Estimates for ideal, clean interfaces

When cubic SrTl(111)/hexagonal YB2(10-11) is calculated with ML-estimated r²SCAN+rVV10, the ideal work of separation is 1.77 J m⁻².
We ran ML-estimated r²SCAN+rVV10 on tetragonal Sn(110)/cubic YP(100) and found that its ideal work of separation is 0.83 J m⁻².
When MgCu2-type HfMo2(110)/trigonal Sb2Te(0001) is calculated with ML-estimated r²SCAN+rVV10, the ideal work of separation is 2.64 J m⁻².
We ran ML-estimated r²SCAN+rVV10 on trigonal SrMg2Sb2(10-11)/rhombohedral GeSb2Te4(0001) and found that its ideal work of separation is 0.35 J m⁻².
We ran ML-estimated r²SCAN+rVV10 on F-43m SiC(111)B on Pmc21 AlGaN2(110) [wurtzite (10-10)] and found that its ideal work of separation is 3.11 J m⁻².
We ran ML-estimated r²SCAN+rVV10 on orthorhombic P2O5(100)/half-Heusler NbFeSb(110) and found that its ideal work of separation is 0.51 J m⁻².
We ran ML-estimated r²SCAN+rVV10 on α-CaF2(111)/cubic Xe(111) and found that its ideal work of separation is 0.15 J m⁻².
We ran ML-estimated r²SCAN+rVV10 on fcc Cu(111)/CuAu-I-type MnPt(110) and found that its ideal work of separation is 3.33 J m⁻².
We ran ML-estimated r²SCAN+rVV10 on hexagonal WS2(0001)/orthorhombic Rb2PtS2(011) and found that its ideal work of separation is 0.33 J m⁻².
When rhombohedral B13C2(0001)/trigonal MgO2H2(0001) is calculated with ML-estimated r²SCAN+rVV10 (remark: this method failed a lab check: work of separation), the ideal work of separation is 0.4 J m⁻².
We ran ML-estimated r²SCAN+rVV10 on hexagonal PtSn(10-10)/orthorhombic MoGe2(001) and found that its ideal work of separation is 2 J m⁻².
When cubic CsPbBr3(100)/tetragonal NdOBr(001) is calculated with ML-estimated r²SCAN+rVV10, the ideal work of separation is 0.33 J m⁻².
We ran ML-estimated r²SCAN+rVV10 on cubic ZnSe(100)/cubic KMgF3(100) and found that its ideal work of separation is 0.61 J m⁻².
We ran ML-estimated r²SCAN+rVV10 on β-DyH2(111)/rhombohedral RbHoS2(10-11) (remark: this method failed a lab check: work of separation) and found that its ideal work of separation is 0.76 J m⁻².
When trigonal CaMg2Bi2(0001)/β-Li3Sb(111) is calculated with ML-estimated r²SCAN+rVV10, the ideal work of separation is 1.22 J m⁻².
When Fm-3m TaC(100) on Fm-3m NdTe(100) is calculated with ML-estimated r²SCAN+rVV10, the ideal work of separation is 1.31 J m⁻².
We ran ML-estimated r²SCAN+rVV10 on Pm-3m Po(100) on P63/mmc Ru(10-10) and found that its ideal work of separation is 2.6 J m⁻².
When cubic SrMg(110)/tetragonal ZnCN2(110) is calculated with ML-estimated r²SCAN+rVV10 (remark: this method failed a lab check: work of separation), the ideal work of separation is 1.12 J m⁻².
When body-centered cubic Nb(110)/rhombohedral Ga2O3(01-12) is calculated with ML-estimated r²SCAN+rVV10 (remark: this method failed a lab check: work of separation), the ideal work of separation is 2.97 J m⁻².
We ran ML-estimated r²SCAN+rVV10 on β-Co(100)/cubic FeNi3(100) and found that its ideal work of separation is 6.43 J m⁻².
When cubic Mo3Ge(100)/cubic HoTl(110) is calculated with ML-estimated r²SCAN+rVV10, the ideal work of separation is 3 J m⁻².
When tetragonal LuVO4(100)/cubic K2O(110) is calculated with ML-estimated r²SCAN+rVV10, the ideal work of separation is 1.18 J m⁻².
When tetragonal TiSb2(101)/tetragonal Ta4N5(100) is calculated with ML-estimated r²SCAN+rVV10, the ideal work of separation is 2.11 J m⁻².
We ran ML-estimated r²SCAN+rVV10 on orthorhombic Ti9Se2(100)/hexagonal CdSe(11-20) (remark: this method failed a lab check: work of separation) and found that its ideal work of separation is 2.4 J m⁻².
When the Zr(0001)–TiAl-ended antiperovskite-type Ti3AlN(001) interface is calculated with ML-estimated r²SCAN+rVV10 (remark: this method has passed no lab check, and failed one on pairs that react), the ideal work of separation is 3.48 J m⁻².
We ran ML-estimated r²SCAN+rVV10 on B32 LiGa(110)/cubic CsPbBr3(100) (remark: this method failed a lab check: work of separation) and found that its ideal work of separation is 0.78 J m⁻².
When CsCl-type YAg(110)/cubic CdS(110) is calculated with ML-estimated r²SCAN+rVV10 (remark: this method failed a lab check: work of separation), the ideal work of separation is 1.89 J m⁻².
We ran ML-estimated r²SCAN+rVV10 on face-centered cubic Al(111)/trigonal MgCl2(0001) (remark: this method failed a lab check: work of separation) and found that its ideal work of separation is 0.21 J m⁻².
We ran ML-estimated r²SCAN+rVV10 on hexagonal NbN(10-10)/D0a Cu3Al(021) and found that its ideal work of separation is 1.96 J m⁻².
We ran ML-estimated r²SCAN+rVV10 on ε-GaSe(0001)/orthorhombic Na2PtO2(010) and found that its ideal work of separation is 0.47 J m⁻².
When hexagonal Hf5Ge3(10-10)/cubic BP(110) is calculated with ML-estimated r²SCAN+rVV10 (remark: this method failed a lab check: work of separation), the ideal work of separation is 3.76 J m⁻².
When the Y(0001)–Si3N4(10−10) (α-silicon nitride type) interface is calculated with ML-estimated r²SCAN+rVV10 (remark: this method failed its lab check), the ideal work of separation is 3.57 J m⁻².